Output of a DFT surrogate for real and hypothetical materials

Formula & Space group & Case & Theory & Result \\
\hline
Ti3PrO8 & Cmc21 & - & ML-r2SCAN+U & electron density of states mass 5 m_e \\
Cu$_{2}$MnGa$_{2}$S$_{5}$ & Cm & - & ML-r²SCAN & largest longitudinal g 20 mV m/N \\
DyP$_{4}$H$_{11}$N$_{2}$O$_{14}$ & Cm & - & ML-r2SCAN+rVV10 & longitudinal sound speed 5.0 km/s \\
VIrO5 & Cmc21 & - & ML-r2SCAN+rVV10 & density 6.5 g/cm³ \\
LiVAs$_{2}$S$_{7}$ & C2 & (20$\bar{1}$) surface, from the bulk band edges & ML-HSE06 & electron affinity 4.7 eV \\
Au$_{2}$ZrSb$_{3}$ & P2$_{1}$/m & - & ML-r2SCAN+rVV10 & cohesive energy with spin-orbit coupling 4.0 eV/atom \\
C$_{7}$Br$_{6}$N$_{4}$Hf & P2/m & - & ML-r2SCAN+rVV10 and r2SCAN & hole polaron binding 89 meV \\
La3Sc2Cl5O25 & C2/c & - & ML-r²SCAN & distance to the next valence band 0.00 eV \\